ML-r2SCAN meta-GGA gives the (001) surface of HfTiSiGeO8 (P-1) an ionization potential (IP) of 7.88 eV.